Mo<sub>4</sub>FeB<sub>4</sub>(100) slab [I4/m]
functional: ML-r2SCAN
specific surface energy: 3.26 J/m2

BaAg<sub>2</sub>BeV<sub>2</sub>O<sub>8</sub>(102) slab [P-4n2]
functional: ML-r2SCAN+U
specific surface energy: 0.63 J/m2

CaLa<sub>5</sub>(001) slab [Pnma]
functional: ML-r2SCAN
specific surface energy: 0.67 J/m2

Y3B2As4 [C2/m], (201) surface
functional: ML-r2SCAN
specific surface energy: 0.77 J/m2

Sc2S3 [C2/m], (010) surface
functional: ML-r2SCAN
specific surface energy: 0.64 J/m2

Ga4SnN2Te [I-42m], (001) surface
functional: ML-r2SCAN+rVV10
specific surface energy: 0.80 J/m2

Np<sub>9</sub>Bi<sub>9</sub>Se<sub>2</sub>S(001) slab [Cc]
functional: ML-r2SCAN+rVV10
specific surface energy: 0.81 J/m2

V<sub>4</sub>CrGa(31-1) slab [C2/m]
functional: ML-r2SCAN
specific surface energy: 2.36 J/m2